A fitted model's guesses for known or invented materials (not calculations).

With ML-r2SCAN+U, we obtain for Cu2GaCrO4 (P-3m1) an estimated energy gap of 1.95 eV.

With ML-r2SCAN+rVV10 with HSE06 band edges, we obtain for P213 PdGa(111) on P4/nmm CaHCl(001) (remark: this method failed a lab check) a barrier height ΦBn of 1.90 eV.

Calculations on the (1 0 1) surface of Th₂Au₃Ge₅ (Ibam) with ML-r2SCAN meta-GGA yield a work function φ of 4.13 eV.

With ML-HSE06+SOC, we obtain for MgSe0.9375Te0.0625/In0.625Al0.375As0.75P0.25 on InP(110) (remark: this method failed a lab check) a conduction band offset (In₀.₆₂₅Al₀.₃₇₅As₀.₇₅P₀.₂₅ relative to MgSe₀.₉₃₇₅Te₀.₀₆₂₅) of -0.52 eV.

With ML-r2SCAN+rVV10, we obtain for glassy Sn₀.₁Ge₀.₀₈Sb₀.₁₆Se₀.₆₆ (remark: a learned potential made the glass) a material density of 4.88 g/cm^3.

Calculations on O on As's site in In2AsP (P-4m2) with ML-HSE06 hybrid DFT (remark: further charges may be stable) yield an acceptor level (0/−) above Ev of 0.97 eV.

Calculations on Bi2Al4O9 (Pbam) with ML-r2SCANh (remark: without LO-TO splitting) yield a highest-frequency Γ mode without LO–TO splitting of 941 1/cm.

Calculations on the a-ZrO₂/crystalline IrW interface with ML-r2SCAN meta-GGA (remark: a learned potential made the glass; this method failed a lab check) yield an effective gate work function φm,eff of 4.37 eV.

With ML-r2SCAN+rVV10, we obtain for Na₂CaSrSb₂ (Pmc2₁) a hole effective mass mp* of 0.47 m_e.

With ML-r2SCAN meta-GGA, we obtain for the (112̄2) surface of CaPtSr (P6̄m2) a surface energy σ of 0.58 J/m^2.

With ML-r2SCAN meta-GGA, we obtain for W3Ir on amorphous SiO2 (remark: a learned potential made the glass; this method failed a lab check) an effective gate work function φm,eff of 4.33 eV.

With ML-r2SCAN+rVV10, we obtain for the (10-1) surface of BaGa2GeS6 (P1) a surface energy σ of 0.62 J/m^2.